monoclinic Sn2V4Nb2Hf4O27 (C2/m)
functional: ML-r²SCAN+U
E_form: -2.86 eV/atom

amorphous Ge5Ta48Se47
functional: ML-r²SCAN+rVV10
remark: a learned potential made the glass
formation energy E_f: -0.58 eV/atom

Ibam Ba2ZnSb2(110) on Pnma SnS(100)
functional: ML-r²SCAN+rVV10 with HSE06 band edges
valence-band offset (film minus the substrate): 0.96 eV

BeAu/BeTe(001) contact
functional: ML-r²SCAN with HSE06 band edges
remark: this method failed a lab check
electron barrier height: 1.83 eV

amorphous ZrO2 with a crystalline AlZn overlayer
functional: ML-r2SCAN
remark: a learned potential made the glass; this method failed a lab check
gate electrode EWF: 3.64 eV

AlxGa1−xN (x = 0.125)/MgxZn1−xO (x = 0.375) heterojunction, (0001) orientation, at the in-plane lattice constant of In0.3125Al0.6875N
functional: ML-HSE06 + spin-orbit coupling
remark: this method failed a lab check
valence-band offset (first layer minus the second layer): 0.27 eV

Ag2MgHfO4 (I-4), Hf on Mg's site
functional: ML-r²SCAN with HSE06 band edges
remark: further charges may be stable
(1+/0) thermodynamic transition level above the valence band edge: 2.37 eV

tetragonal ordered Mg9Zn4.5Hg1.5SiAu4 (P4mm), (001) slab
functional: ML-r2SCAN
surface energy σ: 0.56 J/m²

LaIr5/AlP(001) contact
functional: ML-r2SCAN
interface energy: -0.45 J/m²

Ni(111) on a BaO(110) substrate
functional: ML-r²SCAN+rVV10 with HSE06 band edges
electron barrier height: 0.81 eV

triclinic Cd4CoNiTe2PdO14 (P-1)
functional: ML-r²SCAN+U
remark: without LO-TO splitting
highest Γ-point phonon frequency: 703 cm-1

CdZn4S5 (P3m1), (11-20) surface
functional: ML-RPBE
DFT (RPBE) adsorption energy for O*: 2.09 eV

cubic Os4Cu3Eu3O16 (P-43m)
functional: ML-r²SCAN+U
K0: 185 GPa

SrTaF7 (P21/m), Au on Ta's site
functional: ML-r²SCAN with HSE06 band edges
remark: further charges may be stable
(1+/0) thermodynamic transition level above the valence band edge: 1.57 eV

Y2Cr7N9 (C2/m)
functional: ML-HSE06
elastic shear modulus: 161 GPa

melt-quenched amorphous Si-Sr-O-N (cation ratio Si:Sr = 77:23, N/(N+O) = 0.74)
functional: ML-r²SCAN+rVV10
remark: a learned potential made the glass
Young's modulus: 140 GPa

tetragonal TiZn2Te4 (I-4)
functional: ML-r²SCAN+rVV10
conduction-band effective mass: 1.33 m_e

Co(0001) on a MoB(110) substrate
functional: ML-r²SCAN+rVV10
remark: this method failed a lab check
reversible work per unit area to separate the interface into two free surfaces: 4.12 J/m²

CaSnF6 (P-31c)
functional: ML-r2SCAN
total (electronic + ionic) dielectric constant: 4.72

fcc Co(100)/tetragonal Ag2BaGeS4(110)
functional: ML-r²SCAN+rVV10
remark: this method failed a lab check
work per unit area to separate the interface into two free surfaces: 1.65 J/m²

Pt3Si/CdSe(000-1) contact
functional: ML-r²SCAN with HSE06 band edges
remark: this method failed a lab check
electron barrier height: 0.20 eV

triclinic CdNa3SbTe5 (P1)
functional: ML-r2SCAN
elastic shear modulus: 6.4 GPa

CsInSe2 (C2/c)
functional: ML-r²SCAN+rVV10
elastic shear modulus: 8.0 GPa

Cs2MgGeSe4 (C2/c)
functional: ML-r²SCAN+rVV10
elastic shear modulus: 8.1 GPa

YNbVO6 (P-62m)
functional: ML-r2SCAN
K0: 168 GPa

FrCdAl3O6 (C2/c)
functional: ML-r2SCAN
hole effective mass mh*: 3.6 m_e

triclinic Ce3LaRb4Te4S4 (P-1)
functional: ML-r²SCAN+rVV10
hole effective mass mh*: 48 m_e

orthorhombic Al2Sr3As4 (Pnma)
functional: ML-r²SCAN+rVV10
conduction-band effective mass: 0.68 m_e

ZnTiN2 (Pmc21), (110) surface, from the bulk band edges
functional: ML-HSE06
valence band maximum below the vacuum level: 5.49 eV

ScAl7O12 (R3)
functional: ML-r2SCAN
hole effective mass mh*: 4.7 m_e

trigonal LiBTe2 (P3m1), temperature: 300
functional: ML-r2SCAN
mean κ_lat at room temperature with no phonon–isotope scattering (r2SCAN phonon BTE): 7.2 W m⁻¹ K⁻¹

GaAs1−xSbx (x = 0.875)/In0.4375Al0.1875Ga0.375As0.375P0.625 heterojunction, (001) orientation, at the in-plane lattice constant of GaSb
functional: ML-HSE06 + spin-orbit coupling
remark: this method failed a lab check
conduction-band offset (second layer minus the first layer): -0.20 eV